# Output of a DFT surrogate for real and hypothetical materials (not first-principles results)

ML-r2SCAN+rVV10 with HSE06 band edges predicts that monolayer antimonene on TiC(100) (remark: this method failed a lab check) has a ΦBn of 0.86 eV.

ML-r2SCAN+rVV10 with HSE06 band edges predicts that monolayer α-In2Se3 (octahedral In down) on In(001) (remark: this method failed a lab check) has a ΦBn of -0.53 eV.

ML-r2SCAN+rVV10 with HSE06 band edges predicts that single-layer MoSi2N4 contacted by Ta(111) (remark: this method failed a lab check) has a ΦBn of -0.07 eV.

ML-r2SCAN+rVV10 with HSE06 band edges predicts that single-layer PdSe2 contacted by AuAl2(111) (remark: this method failed a lab check) has a ΦBn of 0.93 eV.

ML-r2SCAN+rVV10 with HSE06 band edges gives single-layer TiS3 contacted by AuAl2(111) (remark: this method failed a lab check) a ΦBn of 0.13 eV.

ML-r2SCAN+rVV10 with HSE06 band edges gives single-layer Sb2Te3 contacted by NiAl(110) (remark: this method failed a lab check) a ΦBn of -0.26 eV.

ML-r2SCAN+rVV10 with HSE06 band edges predicts that monolayer GaTe on Rh(100) (remark: this method failed a lab check) has a ΦBn of 0.90 eV.

ML-r2SCAN+rVV10 with HSE06 band edges gives single-layer ZrS3 contacted by MoSi2(110) (remark: this method failed a lab check) a ΦBn of 0.10 eV.